Surrogate-model predictions

Task: estimate the ML-r2SCAN+rVV10 result for P6/mmm ScB2(11-20) on P42/mnm MoO2(100).
Answer: work of separation (WoS) 2.71 J/m2

Task: estimate the ML-r2SCAN+rVV10 result for monoclinic CoGe (001) on a cubic Cu3TaSe4 (100) substrate (remark: this method failed a lab check: work of separation).
Answer: work of separation (WoS) 1.63 J/m2